{"formula": "tetragonal Ti27Cr3Pd10Ru12Pt2", "sg": "P4/mmm", "xc": "ML-r2SCAN meta-GGA", "real part ε1 of the complex permittivity for 633 nm light": 6}
{"formula": "rhombohedral Ba12SrCa2Te4Br2", "sg": "R3m", "xc": "ML-r2SCAN meta-GGA", "real part ε1 of the complex permittivity for 633 nm light": 0}
{"formula": "monoclinic Sr4MgSc3Zn6Ga8Ni", "sg": "Pm", "xc": "ML-r2SCAN meta-GGA", "real part ε1 of the complex permittivity for 633 nm light": -2}
{"formula": "cubic YbCr2Al20", "sg": "Fd-3m", "xc": "ML-r2SCAN meta-GGA", "real part ε1 of the complex permittivity for 633 nm light": -17}
{"formula": "monoclinic Zn4In", "sg": "C2/m", "xc": "ML-r2SCAN meta-GGA", "real part ε1 of the complex permittivity for 633 nm light": -30}
{"formula": "tetragonal Ba2Li4Ca3Zn", "sg": "P-4m2", "xc": "ML-r2SCAN meta-GGA", "real part ε1 of the complex permittivity for 633 nm light": -9}
{"formula": "Ca2IrAl3Ge4", "sg": "P-4m2", "xc": "ML-r2SCAN meta-GGA", "real part ε1 of the complex permittivity for 633 nm light": 5}
{"formula": "orthorhombic Y3ZnN", "sg": "Pnma", "xc": "ML-r2SCAN meta-GGA", "real part ε1 of the complex permittivity for 633 nm light": 4}